Approximate values from a learned model for real and hypothetical materials.

[ML-DFT-r2SCAN] Li2VNbO6 in R3, neutral V vacancy, V-rich: formation energy E_f = 12.41 eV
[ML-DFT-r2SCAN] Ca3NbN3 in Cmcm: static εr = 19.3
[ML-DFT-r2SCAN] Ba4YV3O12 in Im-3m: predicted E_gap = 0.05 eV
[ML-r2SCAN with HSE06 band edges] BaZn2As2 in No. 62, Nd on the Zn site, defect formation energy minimized over growth conditions (remark: further charges may be stable): defect formation energy E^f for a mid-gap Fermi level = 2.21 eV
[ML-r2SCAN+rVV10] monolayer Sb2Te3 on Ni(100): energy per unit area to separate the interface into unrelaxed slabs = 2.68 J m⁻²
[ML-DFT-r2SCAN] amorphous Ta0.52Si0.29Y0.19O1.856N0.206 (remark: a learned potential made the glass): predicted band gap Eg including band-tail states = 3.28 eV
[ML-r2SCAN with HSE06 band edges] ordered GaAs0.5P0.5 in No. 160, Se on the P site, defect formation energy minimized over growth conditions (remark: further charges may be stable): defect formation energy E^f for a mid-gap Fermi level = 0.52 eV
[ML-DFT-PBEsol] Pd5AuIn3 in P63/mcm, (10-11) surface: surface energy = 1.34 J m⁻²
[ML-r2SCAN+rVV10] monolayer ZrS3/Mo (111) interface: energy per unit area to separate the interface into unrelaxed slabs = 5.17 J m⁻²
[ML-r2SCAN+rVV10] Cu3Au (111) in contact with X1 oxyorthosilicate-structured La2SiO5 (100) (remark: this method failed a lab check): work of separation = 0.91 J m⁻²
[ML-DFT-r2SCAN] Ac2CrO6 in Aea2: clamped-ion dielectric permittivity ε(∞) = 4.02
[ML-DFT-r2SCAN] Sc2Rh3Al in R-3m: formation energy per atom = -0.96 eV atom⁻¹